ML-r2SCAN+rVV10 with HSE06 band edges predicts that P6/mmm La10Si8O3(10-10) on P4/nmm PrOBr(001) (remark: this method failed a lab check; 4f levels left out) has an electron barrier of 0.69 eV. ML-r2SCAN+rVV10 with HSE06 band edges gives the cubic FeCo (110)/orthorhombic Zn2SnO4 (100) [spinel (110)] contact (remark: this method failed a lab check) an electron barrier of 0.16 eV. ML-r2SCAN+rVV10 with HSE06 band edges predicts that the orthorhombic BaPd (010)/cubic AlAs (110) contact (remark: this method failed a lab check) has an electron barrier of 0.69 eV. ML-r2SCAN+rVV10 with HSE06 band edges predicts that the hexagonal Pr (0001)/orthorhombic Sr2Nb2O7 (010) contact (remark: this method failed a lab check; 4f levels left out) has an electron barrier of -0.01 eV. ML-r2SCAN+rVV10 with HSE06 band edges predicts that Fm-3m Co2FeAl(111) on R-3 MgPSe3(0001) (remark: this method failed a lab check) has an electron barrier of 1.64 eV. ML-r2SCAN+rVV10 with HSE06 band edges gives the cubic Cu (100)/orthorhombic OsAs2 (010) contact (remark: this method failed a lab check) an electron barrier of 0.22 eV. ML-r2SCAN+rVV10 with HSE06 band edges gives the trigonal Sb2Te (0001)/tetragonal SnO2 (100) contact (remark: this method failed a lab check) an electron barrier of -0.34 eV. ML-r2SCAN+rVV10 with HSE06 band edges gives the orthorhombic LaRh (111)/rhombohedral NaTlO2 (10-14) contact (remark: this method failed a lab check) an electron barrier of -0.63 eV. ML-r2SCAN+rVV10 with HSE06 band edges predicts that I41md NbAs(101) on P4/mmm K2PtCl4(100) (remark: this method failed a lab check) has an electron barrier of 0.94 eV. ML-r2SCAN+rVV10 with HSE06 band edges gives the cubic Al (111)/orthorhombic MoO3 (100) contact (remark: this method failed a lab check) an electron barrier of 0.23 eV. ML-r2SCAN+rVV10 with HSE06 band edges predicts that the tetragonal NbPd3 (112)/tetragonal ZrGeO4 (001) contact (remark: this method failed a lab check) has an electron barrier of 1.55 eV. ML-r2SCAN+rVV10 with HSE06 band edges gives the orthorhombic Pt3Ge2 (100)/trigonal SiO2 (01-11) contact (remark: this method failed a lab check) an electron barrier of 4.18 eV. ML-r2SCAN+rVV10 with HSE06 band edges gives the orthorhombic Cu3Sn (100)/rhombohedral B6P (10-11) contact (remark: this method failed a lab check) an electron barrier of 1.58 eV. ML-r2SCAN+rVV10 with HSE06 band edges gives the tetragonal YSi2 (001)/cubic GaAs (110) contact (remark: this method failed a lab check) an electron barrier of 0.67 eV. ML-r2SCAN+rVV10 with HSE06 band edges gives the cubic ThP (100)/orthorhombic OsAs2 (010) contact (remark: this method failed a lab check) an electron barrier of 0.22 eV. ML-r2SCAN+rVV10 with HSE06 band edges predicts that Pnma ZrGe(110) on F-43m InAs(100) (remark: this method failed a lab check) has an electron barrier of -0.13 eV. ML-r2SCAN+rVV10 with HSE06 band edges gives the cubic Ir (100)/hexagonal Mg3BN3 (10-10) contact (remark: this method failed a lab check) an electron barrier of 1.48 eV. ML-r2SCAN+rVV10 with HSE06 band edges predicts that the tetragonal RuO2 (100)/cubic ZnGa2O4 (100) contact (remark: this method failed a lab check) has an electron barrier of 1.50 eV. ML-r2SCAN+rVV10 with HSE06 band edges predicts that the hexagonal La (0001)/cubic ScF3 (110) contact (remark: this method failed a lab check) has an electron barrier of 1.23 eV. ML-r2SCAN+rVV10 with HSE06 band edges predicts that the tetragonal FeNi (101)/cubic Li2Se (111) contact (remark: this method failed a lab check) has an electron barrier of 1.23 eV. ML-r2SCAN+rVV10 with HSE06 band edges predicts that the cubic Co2FeAl (110)/cubic Li2O (111) contact (remark: this method failed a lab check) has an electron barrier of 4.92 eV. ML-r2SCAN+rVV10 with HSE06 band edges predicts that the hexagonal Zn (0001)/Si3Sn (210) [P-4m2] [diamond structure (310)] contact (remark: this method failed a lab check) has an electron barrier of 0.36 eV. ML-r2SCAN+rVV10 with HSE06 band edges gives the cubic Ni (110)/cubic K2Se (111) contact (remark: this method failed a lab check) an electron barrier of 0.19 eV. ML-r2SCAN+rVV10 with HSE06 band edges gives the orthorhombic NiSi (011)/hexagonal AgCoO2 (0001) contact (remark: this method failed a lab check) an electron barrier of 1.43 eV.